Within ML-r2SCAN+rVV10, CuAlTe₂ (001) with a Mo₂GaC (0001) overlayer (remark: this method failed a lab check) is found to have a work of separation (WoS) of 2.59 J/m².